Estimates, from a fitted model

compound | ML-estimated band gap E_g [eV]
TcO3H0.01F0.99 2.95
Ag1.92Li0.08Te 0.45
NaTc0.8Mo0.2O4 2.97
ZrPr2Se5 0.96
Sr2RbP5O15 7.73
TaFe0.96Ni0.04O3 [R3c] 2.00
K2Mg3Te4 3.08
In2PS3 1.94